Estimates from a network trained on simulations (not calculations).

When Ca4Te3Se (R3m) is calculated with ML-r2SCAN+rVV10, the effective mass of electrons in the (001) plane is 0.78 m₀.
We ran ML-r2SCAN+U on Cu2AsPO7 (R3m) and found that its effective mass of electrons in the (001) plane is 10.8 m₀.
We ran ML-DFT-r2SCAN on rhombohedral RbSc(CO3)2 (R-3, #148) and found that its effective mass of electrons in the (001) plane is 0.99 m₀.
When tetragonal Ag2MnThTe4 (I-42m, #121) is calculated with ML-r2SCAN+rVV10, the effective mass of electrons in the (001) plane is 1.46 m₀.